Properties predicted by machine learning for real and hypothetical materials (not first-principles results).

ML-r²SCAN+rVV10 run on Cmcm KCuO2(010) on R-3m KTbS2(10-14) (remark: this method failed a lab check) finished: interface separation energy = 0.35 J/m²
ML-r²SCAN+rVV10 run on WC-type MoP (0001)/hexagonal ZnO (10-10) interface (remark: this method failed a lab check) finished: interface separation energy = 2.61 J/m²
ML-r²SCAN+rVV10 run on Ruddlesden-Popper Ba2ZrS4 (001)/spinel Co3O4 (100) interface (remark: this method failed a lab check) finished: interface separation energy = 1.57 J/m²
ML-r²SCAN+rVV10 run on cubic LaB6 (111)/tetragonal CuGaSe2 (101) interface (remark: this method failed a lab check) finished: interface separation energy = 0.74 J/m²
ML-r²SCAN+rVV10 run on cubic Mg2Sn (111)/α-SnWO4 (010) interface, fit 2 (remark: this method failed a lab check) finished: interface separation energy = 0.75 J/m²
ML-r²SCAN+rVV10 run on c-BN (110)/monoclinic MoO2 (010) interface (remark: this method failed a lab check) finished: interface separation energy = 1.37 J/m²
ML-r²SCAN+rVV10 run on tetragonal Sn (100)/hexagonal GaS (0001) interface (remark: this method failed a lab check) finished: interface separation energy = 0.30 J/m²
ML-r²SCAN+rVV10 run on 4H SiC (10-10)/trirutile ZnSb2O6 (100) interface (remark: this method failed a lab check) finished: interface separation energy = 3.05 J/m²
ML-r²SCAN+rVV10 run on hexagonal Na3As (0001)/monoclinic ScAl3N4 (010) [wurtzite (11-20)] interface (remark: this method failed a lab check) finished: interface separation energy = 0.76 J/m²
ML-r²SCAN+rVV10 run on I-42d CuPN2(110) on P21/c LaVO4(001) (remark: this method failed a lab check) finished: interface separation energy = 1.18 J/m²
ML-r²SCAN+rVV10 run on hexagonal MnAs (10-10)/tetragonal SrO2 (001) interface (remark: this method failed a lab check) finished: interface separation energy = 0.51 J/m²
ML-r²SCAN+rVV10 run on hexagonal V2AlC (0001)/cubic AlP (110) interface (remark: this method failed a lab check) finished: interface separation energy = 3.20 J/m²
ML-r²SCAN+rVV10 run on tetragonal Ir3Si (001)/hexagonal Ta3AlC2 (0001) interface (remark: this method failed a lab check) finished: interface separation energy = 6.55 J/m²
ML-r²SCAN+rVV10 run on tetragonal MnPd (110)/cubic Ir (100) interface (remark: this method failed a lab check) finished: interface separation energy = 4.65 J/m²
ML-r²SCAN+rVV10 run on TiSi2 (001) (Fddd)/tetragonal NbP (001) interface, fit 4 (remark: this method failed a lab check) finished: interface separation energy = 4.27 J/m²
ML-r²SCAN+rVV10 run on rhombohedral B13C2 (0001)/orthorhombic AlGaN2 (100) [wurtzite (11-20)] interface (remark: this method failed a lab check) finished: interface separation energy = 3.66 J/m²